TiV2Mo3Se8S2 in P3m1
functional: ML-r2SCAN+rVV10
modulus of elasticity in shear: 35 GPa

LaAgSn intermetallic in Cm
functional: ML-r²SCAN
modulus of elasticity in shear: 34 GPa

ordered Ba₀.₅Sr₀.₅RhIn₂ in P4mm
functional: ML-r²SCAN
modulus of elasticity in shear: 21 GPa

MoGaPd₂ intermetallic in Pm
functional: ML-r²SCAN
modulus of elasticity in shear: 68 GPa